Surrogate-model predictions

- monoclinic hafnium oxide (P2₁/c), Cr-Y pair (Crᵢ–Y(Hf)): estimated DFT-HSE06 (remark: shallow levels aren't counted) transition level above valence band (-2/-3) 5.67 eV